A fitted model's guesses for possibly hypothetical materials (not simulated directly).

With ML-DFT-r2SCAN, we obtain for Al₈Sb₇N [F4̄3m] an αV/3 at 300 K of 6 10⁻⁶/K.

Calculations on ordered Ge₀.₈₇₅Sn₀.₁₂₅O₂ [P3̄1m] with ML-DFT-r2SCAN yield an αV/3 at 300 K of 5 10⁻⁶/K.

Calculations on V₆Si₂Ge [F4̄3m] with ML-DFT-r2SCAN yield an αV/3 at 300 K of 7 10⁻⁶/K.

Calculations on MoSi₂O₇ [I2₁2₁2₁] with ML-DFT-r2SCAN yield an αV/3 at 300 K of 10 10⁻⁶/K.

With ML-r2SCAN+rVV10, we obtain for In₂GaBAs₄ [I4̄2d] an αV/3 at 300 K of 6 10⁻⁶/K.

Calculations on Tb₃CuSiS₇ [P6₃] with ML-r2SCAN, quasi-harmonic to first order yield a mean linear thermal expansion coefficient at 300 K from r2SCAN of 11 10⁻⁶/K.

With ML-DFT-r2SCAN, we obtain for Zr₃SnO₈ [P1̄] an αV/3 at 300 K of 6 10⁻⁶/K.

Calculations on Tb₂ZnInRh₂ [P4/mbm] with ML-r2SCAN, quasi-harmonic to first order yield a mean linear thermal expansion coefficient at 300 K from r2SCAN of 12 10⁻⁶/K.

With ML-DFT-r2SCAN, we obtain for MgPd₂Ga₄ [P4₂/mnm] an αV/3 at 300 K of 16 10⁻⁶/K.

Calculations on Zr₂TiSn₂Ge [P2₁3] with ML-DFT-r2SCAN yield an αV/3 at 300 K of 10 10⁻⁶/K.

Calculations on Rb₂MgBeTe₃ [C2/c] with ML-r2SCAN+rVV10, quasi-harmonic to first order yield a mean linear thermal expansion coefficient at 300 K from r2SCAN of 23 10⁻⁶/K.

Calculations on RaInS3 [Pm-3m] with ML-r2SCAN, quasi-harmonic to first order yield a mean linear thermal expansion coefficient at 300 K from r2SCAN of 18 10⁻⁶/K.

Calculations on BaCu₃Ga₂ [P3m1] with ML-r2SCAN, quasi-harmonic to first order yield a mean linear thermal expansion coefficient at 300 K from r2SCAN of 17 10⁻⁶/K.

With ML-r2SCAN, quasi-harmonic to first order, we obtain for Ca₃Ni₆Si₂ [Im3̄m] a mean linear thermal expansion coefficient at 300 K from r2SCAN of 13 10⁻⁶/K.

Calculations on RbNaCdCl₄ [R3] with ML-r2SCAN, quasi-harmonic to first order yield a mean linear thermal expansion coefficient at 300 K from r2SCAN of 31 10⁻⁶/K.

Calculations on LaY₂BIr₃N₃O₂ [P1] with ML-r2SCAN, quasi-harmonic to first order yield a mean linear thermal expansion coefficient at 300 K from r2SCAN of 7 10⁻⁶/K.